Compound  Functional  Remark  Electron barrier [eV]
Zr$_{0.9}$Nb$_{0.1}$O$_{1.49}$N$_{0.37}$ deposited on Si  ML-r2SCAN with hybrid band edges  a learned potential made the glass; this method failed a lab check  0.5
B$_{2}$O$_{3}$ deposited on GaAs  ML-r2SCAN with hybrid band edges  a learned potential made the glass; this method failed a lab check  4.2
Sm$_{2}$Si$_{2}$O$_{7}$ deposited on GaN  ML-r2SCAN with hybrid band edges, after melting in r2SCAN  this method failed a lab check; 4f levels left out  2.7
Si$_{0.6}$Al$_{0.4}$O$_{0.72}$N$_{0.72}$ deposited on single-layer MoTe$_{2}$  ML-r2SCAN with hybrid band edges  a learned potential made the glass; this method failed a lab check  1.6